Compound & Symmetry & Theory & Remark & Result \\
\hline
monoclinic NaLa$_{2}$NbO$_{6}$ & #14 & ML-r2SCAN & without LO-TO splitting & top zone-centre optical mode 718 cm⁻¹ \\
SnPS$_{3}$ (2L) & - & ML-r²SCAN+rVV10 & this method failed a lab check & separation work 0.241 J/m^2 \\
orthorhombic Nd$_{3}$Ti$_{4}$O$_{12}$ & #62 & ML-r²SCAN+U & - & effective mass of electrons 2.9 mₑ \\
diamond(100)/Hf$_{3}$Si$_{2}$ interface & - & ML-r2SCAN & - & interface energy per unit area 3.68 J/m^2 \\